Surrogate-model predictions

With ML-predicted r2SCAN+rVV10, we obtain for cubic Ni3Si(100) with a hexagonal Zr2InN(10-10) overlayer a work of separation of 2.71 J/m².
With ML-predicted r2SCAN+rVV10, we obtain for hexagonal Sr(0001) with a trigonal Ta2N(10-10) overlayer a work of separation of 2.18 J/m².
Calculations on P4/nmm CaHBr(001) on P63mc PbI2(0001) with ML-predicted r2SCAN+rVV10 yield a work of separation of 0.19 J/m².
With ML-predicted r2SCAN+rVV10, we obtain for orthorhombic PtSi(100) with an orthorhombic ZrSi2(010) overlayer a work of separation of 3.68 J/m².
With ML-predicted r2SCAN+rVV10, we obtain for tetragonal ZrO2(101) with a hexagonal Hf(10-10) overlayer (remark: this method failed a lab check: work of separation) a work of separation of 2.28 J/m².
Calculations on Fm-3m Ir(100) on Fm-3m Pb(111) with ML-predicted r2SCAN+rVV10 yield a work of separation of 3.4 J/m².
Calculations on hexagonal GaS(0001) with a tetragonal IrO2(110) overlayer with ML-predicted r2SCAN+rVV10 (remark: this method failed a lab check: work of separation) yield a work of separation of 0.41 J/m².
Calculations on hexagonal Ti3AlC2(0001) with a cubic YSe(100) overlayer with ML-predicted r2SCAN+rVV10 yield a work of separation of 2.11 J/m².